These calculated values have been blurred a little, so none is exact

m-HfO2, Al on Hf's site next to Ti on Hf's site by approximate HSE06 (remark: the host may rearrange around Al_Hf–Ti_Hf(+1); the host may rearrange around Al_Hf(+1)) → Fermi-level-dependent binding energy at the host's own trapped hole's level 0.05 eV
4H-SiC, one Sc atom in place of a host Si atom next to Al at a site normally held by Si by approximate HSE06 → complex binding energy for total charge 0 1.01 eV
wurtzite GaN (space group P63mc), P on N's site next to interstitial N by approximate HSE06 → binding energy associated with P_N(0) + N_i(+1) → P_N–N_i(+1) 0.18 eV
theta-Al2O3, nearest-neighbor pair of interstitial hydrogen and fluorine replacing an oxygen atom by approximate HSE06 → association energy for F_O(+1) + H_i(+1) → F_O–H_i(+2) -0.55 eV
wurtzite AlN (space group P63mc), Zr at an Al site paired with a vacancy on the Al site by approximate HSE06 (remark: v_Al can rearrange into a lower defect) → binding energy (positive if they attract) (Zr_Al(+1) + v_Al(-2) → Zr_Al–v_Al(-1)) 1.81 eV